monoclinic MoO2(010) deposited on Pb2O3(10-1)
functional: ML-r2SCAN+rVV10
remark: this method failed a lab check
work of separation: 1.38 J/m²

BaZrO3(110) deposited on InAs(100)
functional: ML-r2SCAN+rVV10
remark: this method failed a lab check
work of separation: 0.90 J/m²

LaTe(100) deposited on NiSb(10-10)
functional: ML-r2SCAN+rVV10
remark: this method failed a lab check
work of separation: 1.27 J/m²

Fm-3m La(111) on I41/a BaMoO4(001)
functional: ML-r2SCAN+rVV10
remark: this method failed a lab check
work of separation: 1.55 J/m²